{"compound": "AgCo7Al2(101) slab", "space_group": "I4/mmm", "method": "ML-DFT (r2SCAN)", "specific surface energy [J m⁻²]": 1.87}
{"compound": "amorphous SiO2/HfO2 stack with an oxide layer whose cations are 75% cerium and 25% lanthanum", "method": "ML-DFT (r2SCAN)", "remark": "a learned potential made the glass; this method failed a lab check; the HfO2 is largely crystalline", "gate threshold voltage shift [V]": -0.510}
{"compound": "Cr7VN8", "space_group": "I-42m", "method": "ML-DFT (r2SCAN)", "resistivity ρ at 300 K [μΩ·cm]": 45.4}
{"compound": "Pd2Si/GaN(0001) Schottky contact", "method": "ML-DFT (r2SCAN)", "interface energy [J m⁻²]": 1.72}